Re (rhenium) (P6_3/mmc), dilute Si solute by ML-r2SCAN -> heat of solution from its element 0.02 eV
Ir (Fm-3m), dilute La solute by ML-r2SCAN -> heat of solution from its element 1.77 eV
Hf (hafnium) (P6_3/mmc), dilute Cu solute by ML-r2SCAN -> heat of solution from its element 0.66 eV
Al (aluminum) (Im-3m), dilute As solute by ML-r2SCAN -> heat of solution from its element 0.77 eV